ML-DFT (r2SCAN) predicts that a neutral tellurium monovacancy in LiAg3Te2 (P21/c, no. 14) (Te-rich) has an E_form of 1.6 eV.
ML-DFT (r2SCAN) predicts that PbMg on amorphous ZrO2 (remark: a learned potential made the glass) has an unrelaxed W_sep of 1.6 J/m^2.
ML-r2SCAN on a learned potential's paths gives Mg migration by the vacancy mechanism in Y2Mg4C3Se (P63/mmc) (charge: 3, path: the easiest) a diffusion energy barrier of 0.7 eV.
ML-DFT (r2SCAN) predicts that a-Al0.63Si0.33Y0.04O1.52N0.097 (remark: a learned potential made the glass) has a ΔE_form of -2.9 eV atom⁻¹.
ML-r2SCAN+rVV10 predicts that Rh(111) in contact with VC(001) (rock salt structure) (remark: this method failed a lab check) has an interfacial cleavage energy of 3.6 J/m^2.
ML-r2SCAN+rVV10 predicts that ZrIr2Sb2 (I4/mmm, no. 139) has a modulus of rigidity of 36 GPa.
ML-r2SCAN and r2SCAN+rVV10 gives AsPS3 (Ima2, no. 46) a clamped-ion dielectric permittivity ε(∞) of 5.0.
ML-DFT (r2SCAN) predicts that SnGeC (I-42d, no. 122) has an estimated energy gap of 0.0 eV.
ML-DFT (r2SCAN) gives SrBiO3 (C2/m) a clamped-ion dielectric permittivity ε(∞) of 7.1.
ML-r2SCAN+rVV10 gives Cu2CoSnSe4 (I-42m, no. 121) (at 300 K) a phonon thermal conductivity of the isotopically pure crystal of 8 W/(m·K).
ML-DFT (r2SCAN) predicts that TaZrCuZn (P1, no. 1) has a plasma frequency ωp of 3.2 eV.
ML-r2SCAN+rVV10 predicts that a Cu(100) (Fm-3m)/RbLuO2(0001) (R-3m) junction (remark: this method failed a lab check) has a work of separation (WoS) of 0.4 J/m^2.
ML-DFT (r2SCAN) predicts that CoBiAs2Se6 (C2) has a CBM effective mass of 0.9 m0.
ML-PBEsol+U gives Sr7TiIr3O17 (P-4, no. 81) a static relative permittivity of 28.
ML-r2SCAN+rVV10 gives Zn3(CN2)2(SH)F (Imm2, no. 44) a heat of formation of -0.5 eV atom⁻¹.
ML-r2SCAN+rVV10 gives Ge7H15IO5 (P-1, no. 2) a CBM effective mass of 1.6 m0.
ML-DFT (r2SCAN) gives AuAl2/ZnO(0001) a specific interfacial energy of -2.4 J/m^2.
ML-r2SCAN with HSE06 band edges gives a cesium-on-cadmium antisite in CsCdV3O9 (Pnma, no. 62) (remark: further charges may be stable) an E(0/-1) - E_VBM of 1.3 eV.
ML-DFT (r2SCAN) predicts that Ti5Si3C (P21/m, no. 11) has a B0 of 165 GPa.
ML-DFT (r2SCAN) gives Y3Ge5/ZnO(0001) a specific interfacial energy of -4.0 J/m^2.
ML-DFT (r2SCAN) gives the (001) surface of SnSiO3 (P2/c) (from the bulk band edges) an ionisation energy of 5.9 eV.
ML-DFT (r2SCAN) gives Yb2In4Te2SO6 (P1, no. 1) a heat of formation of -1.9 eV atom⁻¹.
ML-r2SCAN+D3 predicts that a-As21Se71S8 (remark: a learned potential made the glass) has an estimated Eg excluding tail states of 1.6 eV.
ML-r2SCAN+U gives AgCuCoF6 (C2/c, no. 15) a heat of formation of -1.9 eV atom⁻¹.